crystal  space group  system  functional  remark  result
rhombohedral InSiTe  R-3m, rhombohedral  tellurium vacancy (V_Te)  ML-r²SCAN+rVV10 with HSE06 band edges  further charges may be stable  (0/-1) charge transition level above the VBM 0.71 eV
orthorhombic Ni3(VO4)2  Cmce, orthorhombic  -  ML-r²SCAN+U+rVV10  -  bulk modulus K 148 GPa